MgF2(110)–K(110) interface
functional: ML-r²SCAN+rVV10
remark: this method failed a lab check
work of separation (WoS): 0.44 J m⁻²

O12 Rb3 U4 (R-3m)
functional: ML-r²SCAN+rVV10
incompressibility: 131 GPa

CaCrF5 (C2/c)
functional: ML-r²SCAN+U
effective mass (holes): 13.9 m_e

F8 K3 W1 (Cmc2_1)
functional: ML-r²SCAN+U+rVV10
incompressibility: 31.1 GPa

Sb4 Sn1 Tl2 Zn1 (I-4)
functional: ML-r2SCAN
incompressibility: 42.2 GPa

CoAl deposited on Si(110)
functional: ML-r²SCAN with HSE06 band edges
remark: this method failed a lab check
Schottky barrier to the conduction band: 0.49 eV

ZnInAlSnN4 (P21)
functional: ML-r²SCAN+rVV10
predicted band-gap energy: 1.23 eV

SrTiGeO5 (C2/c)
functional: ML-r2SCAN
effective mass (holes): 2.97 m_e